At the ML-r2SCAN+rVV10 level, Ga and Tl on each other's sites in TlGa in P4/nmm (charge: 0) shows an energy cost of swapping two nearby atoms of 0.75 eV.
At the ML-r2SCAN with HSE06 band edges level, the Ba/AlGaN2(000-1) metal-semiconductor junction (remark: this method failed a lab check) shows a Schottky barrier height for electrons of 2.68 eV.